Estimated by a model fitted to DFT

With ML-estimated r2SCAN+rVV10, we obtain for the hexagonal C (0001)/cubic ScAl3 (110) interface a work of separation of 0.45 J/m².